ML estimates for materials that may not exist (not first-principles results):

monoclinic Bi2Cs4O5 (P2_1/m, No. 11), paired Cs-on-Bi and Bi-on-Cs antisites, charge: 0 by ML-r2SCAN -> energy to exchange two nearby atoms 1.73 eV
triclinic PtAgO3 (P-1, No. 2), paired Ag-on-Pt and Pt-on-Ag antisites, charge: 0 by ML-r2SCAN -> energy to exchange two nearby atoms 1.63 eV
tetragonal Cd2Zn6Al7Na3S20 (I-42m, No. 121), paired Na-on-Zn and Zn-on-Na antisites, charge: 0 by ML-r2SCAN -> energy to exchange two nearby atoms 0.82 eV
monoclinic Pd14Ca13 (C2/m, No. 12), paired Pd-on-Ca and Ca-on-Pd antisites, charge: 0 by ML-r2SCAN -> energy to exchange two nearby atoms 2.13 eV
La2Mg12Al10Ga3Ni4 (P422), Ni and Al on each other's sites, charge: 0 by ML-r2SCAN -> energy to exchange two nearby atoms 0.74 eV
tetragonal Be2TiP (I4_1/amd, No. 141), paired Be-on-Ti and Ti-on-Be antisites, charge: 0 by ML-r2SCAN -> energy to exchange two nearby atoms 3.28 eV
hexagonal Mo3HfO6 (P6_3/mcm, No. 193), paired Hf-on-O and O-on-Hf antisites, charge: 0 by ML-r2SCAN -> energy to exchange two nearby atoms 10.34 eV
K2CdIn7 (P-4m2), K and In on each other's sites, charge: 0 by ML-r2SCAN -> energy to exchange two nearby atoms 1.18 eV
triclinic Ge11In18As3 (P1, No. 1), paired As-on-In and In-on-As antisites, charge: 0 by ML-r2SCAN -> energy to exchange two nearby atoms 1.34 eV
cubic GaRh3Sc (Pm-3m, No. 221), paired Rh-on-Sc and Sc-on-Rh antisites, charge: 0 by ML-r2SCAN -> energy to exchange two nearby atoms 2.84 eV
cubic SnPtS (P2_13, No. 198), paired Sn-on-Pt and Pt-on-Sn antisites, charge: 0 by ML-r2SCAN+rVV10 -> energy to exchange two nearby atoms 3.81 eV
tetragonal BeNaP (P4/nmm, No. 129), paired P-on-Na and Na-on-P antisites, charge: 0 by ML-r2SCAN -> energy to exchange two nearby atoms 5.04 eV